Estimated by a model fitted to DFT

hexagonal CdBr<sub>2</sub>(0001) [4H polytype]/orthorhombic CsS(101) interface by ML-predicted r2SCAN+rVV10 => work of separation 0.2 J/m²
orthorhombic Fe<sub>3</sub>Al<sub>2</sub>Si<sub>4</sub>(001)/cubic V<sub>3</sub>Si(100) interface by ML-predicted r2SCAN+rVV10 => work of separation 4.5 J/m²
hexagonal Ta<sub>2</sub>AlC(0001)/cubic Ni<sub>3</sub>Si(111) interface by ML-predicted r2SCAN+rVV10 => work of separation 5.4 J/m²
hexagonal Ti<sub>2</sub>AlN(10-10)/orthorhombic NbB(111) interface by ML-predicted r2SCAN+rVV10 => work of separation 2.7 J/m²
Fm-3m Co2MnSi(110) on Pnma CaZrO3(001) by ML-predicted r2SCAN+rVV10 (remark: this method failed a lab check: work of separation) => work of separation 1.5 J/m²
hexagonal Mg(0001)/cubic TbAs(100) interface by ML-predicted r2SCAN+rVV10 => work of separation 1.1 J/m²
orthorhombic Ni<sub>2</sub>Ge(101)/monoclinic SrAl<sub>4</sub>O<sub>7</sub>(100) interface by ML-predicted r2SCAN+rVV10 (remark: this method failed a lab check: work of separation) => work of separation 0.7 J/m²
P63/mmc Dy(10-10) on Pm-3m CoGa(111) by ML-predicted r2SCAN+rVV10 => work of separation 3.8 J/m²